Approximate values from a learned model for known or invented materials (not first-principles results):

ML-r²SCAN run on MoC5 [C2] finished: shear modulus = 192 GPa
ML-r²SCAN run on CuPt₃As₈ [No. 148] finished: shear modulus = 77 GPa